Properties predicted by machine learning (not simulated directly)

crystal & space group & theory & remark & result \\
\hline
C$_{6}$H$_{4}$O$_{2}$NI & No. 4 & ML-r²SCAN+rVV10 & - & m$_{e}$* 5.5 m_e \\
KPr(SO$_{4}$)$_{2}$ & No. 2 & ML-r2SCAN meta-GGA & without LO-TO splitting & ω$_{max}$(Γ) 1231 cm⁻¹ \\